{"formula": "AsMg2AlTe2", "sg": "P3m1", "case": "(01-14) surface", "xc": "ML-r2SCAN+rVV10", "γ_surf [J/m^2]": 0.6}
{"formula": "Ni-Co compound NiCo", "sg": "P4/mmm, No. 123", "case": "(001) face", "xc": "ML-r²SCAN", "γ_surf [J/m^2]": 2.7}
{"formula": "HgTi6Sc15RbS36", "sg": "P2/m, No. 10", "xc": "ML-r2SCAN+rVV10", "formation energy from the elements [eV atom⁻¹]": -1.9}
{"formula": "Sc35Hf4C8N3O28", "sg": "P1, No. 1", "xc": "ML-r²SCAN", "modulus of elasticity in shear [GPa]": 125}
{"formula": "rubidium thulium indium chloride RbTmIn2Cl12", "sg": "P2_1/c, No. 14", "case": "(11-1) face", "xc": "ML-r2SCAN+rVV10", "remark": "4f levels left out", "ionisation energy [eV]": 7.7}
{"formula": "Zr9Te3Au2C4", "sg": "Immm, No. 71", "xc": "ML-r²SCAN", "remark": "without LO-TO splitting", "highest Γ-point phonon frequency [cm⁻¹]": 574}
{"formula": "Mn25Zn5Co4Ni5", "sg": "P-43m", "xc": "ML-r²SCAN", "estimated E_gap [eV]": 0.0}
{"formula": "melt-quenched amorphous Ta–Al–Si–Ti–O (15.3 at.% Ta, 11.1 at.% Al, 4.6 at.% Si, 1.6 at.% Ti and 67.4 at.% O)", "xc": "an ML model of a learned potential", "specific mass [g/cm3]": 5.0}
{"formula": "Nb4N5 on top of Si(111), with Ti segregation", "xc": "ML-r2SCAN with HSE06 band edges", "remark": "this method failed a lab check", "n-SBH [eV]": 0.4}
{"formula": "melt-quenched amorphous Hf–La–Ti–O (22.4 at.% Hf, 6.9 at.% La, 5.2 at.% Ti and 65.5 at.% O)", "xc": "ML-r2SCAN+rVV10", "remark": "a learned potential made the glass", "gravimetric density [g/cm3]": 8.0}
{"formula": "melt-quenched amorphous Si–Zr–O–N (31.3 at.% Si, 5.5 at.% Zr, 42.3 at.% O and 20.9 at.% N)", "xc": "ML-r2SCAN with HSE06's shift", "remark": "a learned potential made the glass; this method failed a lab check", "estimated Tauc gap [eV]": 4.1}
{"formula": "KBiS2O8", "sg": "P-4m2, No. 115", "xc": "ML-r²SCAN", "effective hole mass [m₀]": 2.9}
{"formula": "NaBaUN3", "sg": "C2/c", "case": "C on N's site, in the growth that favours it most", "xc": "ML-r2SCAN with HSE06 band edges", "remark": "further charges may be stable", "E_form (EF at midgap) [eV]": 2.4}
{"formula": "Zr4Sb2Te3S2", "sg": "C2/m, No. 12", "case": "(11-1) face", "xc": "ML-r2SCAN+rVV10", "γ_surf [J/m^2]": 0.5}
{"formula": "amorphous Ga10Ge9Se81", "xc": "ML-HSE06", "remark": "a learned potential made the glass", "estimated band gap Eg excluding band-tail states [eV]": 2.1}
{"formula": "junction between InAs and CdSe, pseudomorphic on GaP0.25Sb0.75(110)", "xc": "ML-HSE06+SOC", "remark": "this method failed a lab check", "Ev(InAs) - Ev(CdSe) [eV]": 0.8}